Estimated by a model fitted to DFT

Compound  Symmetry  System  Method  Result
HfO2  Pca21  pair made of an In dopant on a Hf site and a La dopant on a Hf site (In_Hf–La_Hf)  ML-HSE06  pairing energy (positive if bound) for In_Hf¹⁻ + La_Hf¹⁻ -> (In_Hf–La_Hf)²⁻ -0.09 eV
4H-SiC  P63mc  pair made of a vanadium dopant on a Si site and interstitial Cu  ML-HSE06  pairing energy (positive if bound) for vanadium_Si⁰ + Cu_i¹⁺ -> (vanadium_Si–Cu_i)¹⁺ 0.72 eV
Si2N2O  Cmc21  Mo on Si's site next to Sc on Si's site  estimated HSE06  pairing energy (positive if bound) for Mo_Si¹⁻ + Sc_Si¹⁻ -> (Mo_Si–Sc_Si)²⁻ -0.4 eV
zinc-blende Si0.5Ge0.5  -  pair made of a Sb dopant on a Ge site and interstitial H (Sb_Ge–H_i), an ordered alloy  ML-predicted HSE06  pairing energy (positive if bound) for Sb_Ge¹⁺ + H_i¹⁻ -> (Sb_Ge–H_i)⁰ 0.63 eV
wurtzite AlN  P63mc  interstitial Be next to interstitial Ni  surrogate HSE06  pairing energy (positive if bound) for Be_i⁰ + Ni_i¹⁻ -> (Be_i–Ni_i)¹⁻ 0.68 eV
diamond (C)  -  pair made of substitutional P and interstitial O (P_C–O_i)  ML-HSE06  pairing energy (positive if bound) for E_F = E_v + E_g/2 0.07 eV
InGaZnO4  P2/m  pair made of a P dopant on an O site and interstitial H (P_O–H_i), an ordered alloy  ML-predicted HSE06  pairing energy (positive if bound) for P_O¹⁻ + H_i¹⁺ -> (P_O–H_i)⁰ 1.01 eV
monoclinic ZrO2  P21/c  Ba on Zr's site next to Ti on Zr's site  ML-predicted HSE06  pairing energy (positive if bound) for neutral defects 1.01 eV
zinc-blende GaAs  -  pair made of an In dopant on a Ga site and a Si dopant on a Ga site (In_Ga–Si_Ga)  estimated HSE06  pairing energy (positive if bound) for In_Ga⁰ + Si_Ga¹⁺ -> (In_Ga–Si_Ga)¹⁺ 0.02 eV
wurtzite ZnO  -  pair made of an Al dopant on a Zn site and a Zr dopant on a Zn site (Al_Zn–Zr_Zn)  ML-HSE06  pairing energy (positive if bound) for Al_Zn¹⁺ + Zr_Zn²⁺ -> (Al_Zn–Zr_Zn)³⁺ -0.87 eV
hexagonal La2O3  -  pair made of a Cl dopant on an O site and a Li dopant on a La site (Cl_O–Li_La)  estimated HSE06  pairing energy (positive if bound) for Cl_O⁰ + Li_La²⁻ -> (Cl_O–Li_La)²⁻ 1.14 eV
B1 MgO  -  pair made of a Na dopant on a Mg site and interstitial Fe (Na_Mg–Fe_i)  ML-HSE06  pairing energy (positive if bound) for n-type limit, E_F = E_c 0.21 eV
monoclinic Ga2O3  -  pair made of interstitial F and interstitial N (F_i–N_i)  surrogate HSE06  pairing energy (positive if bound) for F_i¹⁻ + N_i¹⁻ -> (F_i–N_i)²⁻ 0.17 eV
hexagonal GaN  -  pair made of a Mn dopant on a Ga site and a Na dopant on a Ga site (Mn_Ga–Na_Ga)  surrogate HSE06  pairing energy (positive if bound) for Mn_Ga⁰ + Na_Ga²⁻ -> (Mn_Ga–Na_Ga)²⁻ 0.42 eV
h-BN  P63/mmc  B on N's site next to Cl on N's site  ML-predicted HSE06  pairing energy (positive if bound) for neutral defects 3.56 eV
c-BAs  -  pair made of interstitial K and interstitial Ni (K_i–Ni_i)  ML-estimated HSE06  pairing energy (positive if bound) for K_i¹⁺ + Ni_i⁰ -> (K_i–Ni_i)¹⁺ 0.11 eV
CuAu-I ordered In0.5Ga0.5As  P-4m2  pair made of a F dopant on an As site and a W dopant on a Ga site (F_As–W_Ga), an ordered alloy  estimated HSE06  pairing energy (positive if bound) for F_As¹⁺ + W_Ga¹⁺ -> (F_As–W_Ga)²⁺ 0.41 eV
bixbyite In2O3  Ia-3  Ti on In's site next to W on In's site  estimated HSE06  pairing energy (positive if bound) for E_F = E_v + E_g/2 -0.75 eV
zircon-type ZrSiO4  -  pair made of a Nb dopant on a Si site and a Sc dopant on a Si site (Nb_Si–Sc_Si)  ML-HSE06  pairing energy (positive if bound) for Nb_Si¹⁺ + Sc_Si⁰ -> (Nb_Si–Sc_Si)¹⁺ 0.2 eV
zinc-blende GaP  F-43m  pair made of a B dopant on a Ga site and a Ca dopant on a Ga site (B_Ga–Ca_Ga)  ML-HSE06  pairing energy (positive if bound) for B_Ga⁰ + Ca_Ga¹⁻ -> (B_Ga–Ca_Ga)¹⁻ 0.26 eV
zinc-blende GaSb  F-43m  In on Ga's site next to Se on Sb's site  ML-HSE06  pairing energy (positive if bound) for In_Ga⁰ + Se_Sb¹⁺ -> (In_Ga–Se_Sb)¹⁺ 0.18 eV
HfSiO4  I41/amd  Ge on Hf's site next to Y on Hf's site  surrogate HSE06  pairing energy (positive if bound) for Ge_Hf²⁻ + Y_Hf¹⁻ -> (Ge_Hf–Y_Hf)³⁻ -0.49 eV
c-Si  -  pair made of interstitial Cu and interstitial Cu (Cu_i–Cu_i)  estimated HSE06  pairing energy (positive if bound) for Cu_i¹⁺ + Cu_i¹⁺ -> (Cu_i–Cu_i)²⁺ -0.21 eV
α-Al2O3  R-3c  interstitial Mn next to interstitial N  ML-HSE06  pairing energy (positive if bound) for neutral defects 3.42 eV
rutile GeO2  -  pair made of a Mg dopant on a Ge site and a Zr dopant on a Ge site (Mg_Ge–Zr_Ge)  surrogate HSE06  pairing energy (positive if bound) for neutral defects 0.38 eV
cubic ZnS  -  pair made of an Al dopant on a Zn site and an In dopant on a Zn site (Al_Zn–In_Zn)  ML-HSE06  pairing energy (positive if bound) for p-type limit, E_F = E_v -0.33 eV
beta-Si3N4  P63/m  O on N's site next to interstitial Be  ML-estimated HSE06  pairing energy (positive if bound) for neutral defects 1.27 eV
C-type Y2O3  -  pair made of a Ga dopant on an Y site and a Ge dopant on an Y site (Ga_Y–Ge_Y)  ML-estimated HSE06  pairing energy (positive if bound) for Ga_Y¹⁺ + Ge_Y¹⁺ -> (Ga_Y–Ge_Y)²⁺ 0.52 eV
diamond-cubic Ge  Fd-3m  Te on Ge's site next to interstitial O  surrogate HSE06  pairing energy (positive if bound) for n-type limit, E_F = E_c 0.11 eV
α-quartz SiO2  P3221  Ca on Si's site next to Ge on Si's site  ML-predicted HSE06  pairing energy (positive if bound) for n-type limit, E_F = E_c -0.54 eV
ordered Hf0.5Zr0.5O2  Pc  pair made of a Ta dopant on a Hf site and a Ti dopant on a Hf site (Ta_Hf–Ti_Hf), an ordered alloy  ML-HSE06  pairing energy (positive if bound) for Ta_Hf¹⁻ + Ti_Hf¹⁻ -> (Ta_Hf–Ti_Hf)²⁻ 0.09 eV
tetragonal rutile SnO2  -  pair made of a Ca dopant on a Sn site and interstitial Mn (Ca_Sn–Mn_i)  ML-HSE06  pairing energy (positive if bound) for Ca_Sn²⁻ + Mn_i³⁺ -> (Ca_Sn–Mn_i)¹⁺ 3.53 eV